Surrogate-model predictions

Q: What does estimated r2SCAN+rVV10 give for P63/mmc Cd(0001) on Pnma Pd3B(010)?
A: The ideal work of separation is 2.62 J/m².

Task: estimate the estimated r2SCAN+rVV10 result for Pm-3m Ca3SnO(110) on Cmcm InI(010).
Answer: ideal work of separation 0.77 J/m²

Task: estimate the estimated r2SCAN+rVV10 result for a Ta5N6(0001) [P63/mcm]/V6C5(0001) [P3112] stack.
Answer: ideal work of separation 3.45 J/m²

Task: estimate the estimated r2SCAN+rVV10 result for Nb(110) on TaB(111) (CrB structure) (remark: this method has passed no lab check, and failed one on pairs that react).
Answer: ideal work of separation 4.76 J/m²

Q: What does estimated r2SCAN+rVV10 give for a Nb3Al2C(100) [P4132]/VP(10-10) [P63/mmc] stack?
A: The ideal work of separation is 3 J/m².

Task: estimate the estimated r2SCAN+rVV10 result for I4/mmm Pt2Si(101) on P63/mmc NiSb(10-11).
Answer: ideal work of separation 2.44 J/m²

Task: estimate the estimated r2SCAN+rVV10 result for an YSi2(103) [I41/amd]/CuAl(10-1) [C2/m] stack.
Answer: ideal work of separation 2.15 J/m²

Q: What does estimated r2SCAN+rVV10 give for a HfSi2(010) [Cmcm]/Sc2C(01-11) [P-3m1] stack?
A: The ideal work of separation is 2.78 J/m².

Q: What does estimated r2SCAN+rVV10 give for a Tm(10-11) [P63/mmc]/YGa2(0001) [P6/mmm] stack?
A: The ideal work of separation is 2.82 J/m².

Task: estimate the estimated r2SCAN+rVV10 result for Pmmn Cu3Al(001) on I-42d CuAlSe2(110) (remark: this method failed a lab check: work of separation).
Answer: ideal work of separation 1.07 J/m²

Q: What does estimated r2SCAN+rVV10 give for a film of Sr(111) on CaWO4(112) (scheelite type) (remark: this method failed a lab check: a work of adhesion's change between two substrates)?
A: The ideal work of separation is 0.91 J/m².

Q: What does estimated r2SCAN+rVV10 give for a Sn(110) [I41/amd]/PtSn(10-10) [P63/mmc] stack?
A: The ideal work of separation is 1.44 J/m².

Task: estimate the estimated r2SCAN+rVV10 result for a BN(110) [F-43m]/Cu2O(110) [Pn-3m] stack.
Answer: ideal work of separation 1.36 J/m²

Q: What does estimated r2SCAN+rVV10 give for P4/nmm LaOBr(001) on P-1 HfZrO4(001) [baddeleyite (001)]?
A: The ideal work of separation is 0.27 J/m².

Q: What does estimated r2SCAN+rVV10 give for a SrPd2(110) [Fd-3m]/SrTl(110) [Pm-3m] stack?
A: The ideal work of separation is 1.93 J/m².

Task: estimate the estimated r2SCAN+rVV10 result for Im-3m Li(110) on Pbam Ru5Si3(100).
Answer: ideal work of separation 2.76 J/m²